Surrogate-model predictions

Q: What does estimated HSE06 give for P occupying one O site and substitutional La on the Hf site side by side in polar orthorhombic HfO2 (remark: shallow levels aren't counted)?
A: The +6/+4 thermodynamic level (from VBM) is 1.55 eV.

Task: estimate the surrogate HSE06 result for a complex of Hf at a Ga site and Zn replacing a Ga atom in CuAu-I ordered InGaAs2 in P-4m2 (an ordered alloy).
Answer: energy gain upon Hf_Ga(+1) + Zn_Ga(-1) → Hf_Ga–Zn_Ga(0) 0.29 eV

Task: estimate the ML-HSE06 result for a single S atom replacing N next to P at a site normally held by Al in wurtzite AlN.
Answer: energy released by the reaction P_Al(-2) + S_N(+1) → P_Al–S_N(-1) 2.38 eV

Q: What does ML-HSE06 give for a complex of Ti in place of one Si atom and a Ni interstitial in silicon (remark: shallow levels aren't counted)?
A: The location of ε(+1/0) above the valence band edge is 0.17 eV.